hexagonal TiPo (101̄1) (space group P6₃/mmc) by ML-RPBE => CO adsorption energy using the revised PBE functional of Hammer, Hansen and Nørskov -1.34 eV